Estimated by a model fitted to DFT

When N substituting for O paired with Cu at a site normally held by Hf at nearest-neighbour distance in monoclinic HfO2 is calculated with estimated HSE06, the binding energy evaluated at mid-gap is -0.05 eV.
When the nearest-neighbour configuration of one Be atom in place of a host Ga atom and substitutional Ca on the Ga site in zinc-blende GaP (F-43m) is calculated with surrogate HSE06, the fixed-charge binding energy (q = -1) is 0.16 eV.
When Si substituting for Mo immediately neighbouring one Ti atom in place of a host Mo atom in bulk 2H-MoS2 is calculated with surrogate HSE06 (remark: shallow levels aren't counted), the (-2/-3) level measured from the valence band maximum is 1.26 eV.
When Co atom at an interstitial site in the 0 charge state in GaN (P63mc) (wurtzite) is calculated with ML-r2SCAN, the migration barrier is 0.65 eV.